Machine-learning estimates, not calculations

compound; method; work of separation [J/m²]
rhombohedral PdCoO₂(011̄2) with a tetragonal Zr₂Ni(110) overlayer; ML-r2SCAN+rVV10; 4.42